Within ML-r2SCAN meta-GGA, rhombohedral MgV₁₅In₄SnAu [R3̄m] is found to have a σ_abs/V for a small spherical nanoparticle in water at λ = 400–700 nm of 11.0 μm²/μm³.
tetragonal Sc₂Cu₄Sb [I4/mmm] was studied in ML-r2SCAN+rVV10, where its σ_abs/V for a small spherical nanoparticle in water at λ = 400–700 nm equals 15.8 μm²/μm³.
Within ML-r2SCAN meta-GGA, hexagonal ThGa₈Co₇PtRh₇ [P6̄2m] is found to have a σ_abs/V for a small spherical nanoparticle in water at λ = 400–700 nm of 14.5 μm²/μm³.
TaRh3C [Pm-3m] was studied in ML-r2SCAN meta-GGA, where its σ_abs/V for a small spherical nanoparticle in water at λ = 400–700 nm equals 7.29 μm²/μm³.
Within ML-r2SCAN meta-GGA, TiScCu2P2 [P-3m1] is found to have a σ_abs/V for a small spherical nanoparticle in water at λ = 400–700 nm of 14.1 μm²/μm³.
Within ML-r2SCAN+rVV10, tetragonal BaAg₂Si₂ [P4/nmm] is found to have a σ_abs/V for a small spherical nanoparticle in water at λ = 400–700 nm of 26.9 μm²/μm³.
orthorhombic Ba₃Sc₂Au₄ [Immm] was studied in ML-r2SCAN meta-GGA, where its σ_abs/V for a small spherical nanoparticle in water at λ = 400–700 nm equals 34.8 μm²/μm³.
Within ML-r2SCAN meta-GGA, monoclinic SrFeSn₂ [Cm] is found to have a σ_abs/V for a small spherical nanoparticle in water at λ = 400–700 nm of 14.9 μm²/μm³.
K2Mg4Zn5Ni2Pd10 [P321] was studied in ML-r2SCAN meta-GGA, where its σ_abs/V for a small spherical nanoparticle in water at λ = 400–700 nm equals 23.5 μm²/μm³.
orthorhombic Y₄HgGaO [Cmcm] was studied in ML-r2SCAN meta-GGA, where its σ_abs/V for a small spherical nanoparticle in water at λ = 400–700 nm equals 22.0 μm²/μm³.
Within ML-r2SCAN meta-GGA, tetragonal Pt₅SiZn [P4/mmm] is found to have a σ_abs/V for a small spherical nanoparticle in water at λ = 400–700 nm of 13.0 μm²/μm³.
tetragonal Y₂Al₂Ge₂C [P4/mmm] was studied in ML-r2SCAN meta-GGA, where its σ_abs/V for a small spherical nanoparticle in water at λ = 400–700 nm equals 11.5 μm²/μm³.
trigonal VNb₆Mo₅ [P3m1] was studied in ML-r2SCAN meta-GGA, where its σ_abs/V for a small spherical nanoparticle in water at λ = 400–700 nm equals 11.0 μm²/μm³.
Bi2IrPt8Rh5Au16 [Amm2] was studied in ML-r2SCAN meta-GGA, where its σ_abs/V for a small spherical nanoparticle in water at λ = 400–700 nm equals 15.3 μm²/μm³.
hexagonal UIrSb₂ [P6₃/mmc] was studied in ML-r2SCAN meta-GGA, where its σ_abs/V for a small spherical nanoparticle in water at λ = 400–700 nm equals 13.1 μm²/μm³.
Within ML-r2SCAN meta-GGA, Ca2FeNi5Pt6 [Amm2] is found to have a σ_abs/V for a small spherical nanoparticle in water at λ = 400–700 nm of 15.6 μm²/μm³.